Calculated results with some random noise added

{"compound": "wurtzite GaN", "system": "complex formed by oxygen replacing nitrogen and iron replacing gallium", "method": "approximate HSE06", "binding energy (positive if they attract) (Fe_Ga(-1) + O_N(+1) → Fe_Ga–O_N(0)) [eV]": 1.13}
{"compound": "monoclinic HfO2", "space_group": "P21/c", "system": "Sr on Hf's site next to interstitial Cu", "method": "approximate HSE06", "remark": "the host may rearrange around Sr_Hf(0)", "binding energy (positive if they attract) (Sr_Hf(0) + Cu_i(+2) → Sr_Hf–Cu_i(+2)) [eV]": 0.31}